# Estimates from a network trained on simulations for materials that may not exist (not first-principles results)

| Crystal | Space group | Theory | Result |
|---|---|---|---|
| trigonal Sc2TiSnO6 | P-3, trigonal | ML-r2SCAN | electronic permittivity 5.10 |
| cubic Ca3ZnO4 | Pm-3m, cubic | ML-r2SCAN | electronic permittivity 4.04 |
| rhombohedral CrTeF6 | R-3, rhombohedral | ML-r2SCAN+U and HSE06 | electronic permittivity 2.70 |
| tetragonal Mg6Si2GeO12 | P4122, tetragonal | ML-r2SCANh | electronic permittivity 2.93 |
| PbTi3O7 | R-3 | ML-r2SCAN | electronic permittivity 6.14 |
| triclinic C15H10O2 | P-1, triclinic | ML-r2SCAN | electronic permittivity 3.28 |
| Cs3Ag3As2 | F-43m | ML-r2SCAN | electronic permittivity 7.09 |
| triclinic MnO2 | P-1, triclinic | ML-HSE06 | electronic permittivity 6.76 |
| monoclinic Na2CaSi3O8 | P21, monoclinic | ML-HSE06 | electronic permittivity 2.42 |
| monoclinic IrV3O9 | C2/c, monoclinic | ML-r2SCAN+U | electronic permittivity 6.52 |
| CuCdBSe3 | C2221 | ML-r2SCAN | electronic permittivity by r2SCAN 8.1 |
| monoclinic CsK(ClO4)2 | P21/m, monoclinic | ML-r2SCANh | electronic permittivity 2.13 |
| triclinic C12H14I2N2O8 | P-1, triclinic | ML-HSE06 | electronic permittivity 2.98 |
| monoclinic ZnGaPO | P21/c, monoclinic | ML-r2SCAN | electronic permittivity 6.99 |
| monoclinic MnSn2(BO3)2 | C2/m, monoclinic | ML-HSE06 | electronic permittivity 4.23 |
| trigonal ScAl(PO4)2 | P3, trigonal | ML-HSE06 | electronic permittivity 2.52 |